Q: What does ML-r2SCAN meta-GGA give for Rb3SiH7 (I422)?
A: The amorphous limit of the lattice thermal conductivity is 0.628 W/(m·K).